{"compound": "Sr10H12FPO3", "space_group": "P1", "method": "ML-r2SCAN+rVV10", "effective mass of electrons [m_0]": 1.58}
{"compound": "Ca2ZnP2", "space_group": "P63/mmc", "system": "Li on Zn's site", "method": "ML-HSE06", "remark": "further charges may be stable", "(0/-1) thermodynamic transition level above the valence band edge [eV]": 0.00}
{"compound": "Cu7Bi8S15(100) surface", "space_group": "No. 6", "method": "ML-RPBE", "DFT (RPBE) adsorption energy for H* [eV]": -0.09}
{"compound": "BaMo2O4", "space_group": "Pbcm", "method": "ML-GW (G0W0@r2SCAN)", "predicted band gap Eg [eV]": 1.84}
{"compound": "glassy 58TeO2–42WO3 (mol%)", "method": "ML-r2SCAN", "remark": "a learned potential made the glass", "static relative permittivity εr": 22.0}
{"compound": "CuAu(101) on top of La2O3(0001) (A-type sesquioxide type)", "method": "ML-r2SCAN+rVV10 with HSE06 band edges", "electron barrier height [eV]": 2.65}
{"compound": "MgMnPt2Rh4", "space_group": "Pmma", "method": "ML-r2SCAN", "bulk modulus [GPa]": 209}
{"compound": "LuNaP2S6", "space_group": "No. 5", "method": "ML-r2SCAN+rVV10", "effective mass (holes) [m_0]": 1.95}